## trigonal LaCr(AsO4)2 in P-3m1
ML-r2SCAN+U and HSE06 results
high-frequency dielectric constant: 3.39

## LaAlxSc1−xO3 (x = 0.25)/Ba0.5Ca0.5Zr0.25Hf0.75O3 heterojunction grown on PrScO3(001)
an ML model of a dielectric-dependent hybrid + spin-orbit coupling results
remark: this method failed a lab check
valence band step from Ba0.5Ca0.5Zr0.25Hf0.75O3 to LaAl0.25Sc0.75O3: 0.59 eV

## orthorhombic SrGa5 in Pnma, (101)-oriented surface
ML-r2SCAN results
work function Φ: 3.60 eV

## tetragonal Co3Rh4 in I4/mmm, (001)-oriented surface
ML-RPBE results
RPBE-calculated hydrogen adsorption energy ΔE_H*: -0.32 eV

## amorphous Al2Sr2O5/GaN gate stack
ML-r2SCAN with hybrid band edges results
remark: a learned potential made the glass; this method failed a lab check
electron tunneling barrier: 1.96 eV

## Al0.65Si0.35O0.607N0.712 glass
ML-r2SCAN+rVV10 results
remark: a learned potential made the glass
energy of formation: -2.06 eV atom⁻¹

## tetragonal BiMgSiS4 in P4/nnc
ML-r2SCAN results
remark: without LO-TO splitting
highest phonon wavenumber at q = 0 (without LO–TO splitting): 549 cm^-1

## hexagonal B3O3N in P63/m
ML-r2SCAN results
remark: without LO-TO splitting
highest phonon wavenumber at q = 0 (without LO–TO splitting): 1558 cm^-1

## Mg6In12Ga in R-3
ML-r2SCAN results
enthalpy of formation: -0.04 eV atom⁻¹

## monoclinic MgZn2CdSi4As8 in P21/c
ML-HSE06 results
estimated Eg: 1.65 eV

## rhombohedral Nb2FeOsSb2 in R3m, (0001)-oriented surface, from the bulk band edges
ML-HSE06 results
VBM depth below vacuum: 4.31 eV

## MgxZn1−xO (x = 0.0625)/Mg0.1875Cd0.1875Zn0.625O heterojunction grown on Al0.5Ga0.5N(0001)
ML-HSE06 + spin-orbit coupling results
remark: this method failed a lab check
valence band step from Mg0.1875Cd0.1875Zn0.625O to Mg0.0625Zn0.9375O: 0.07 eV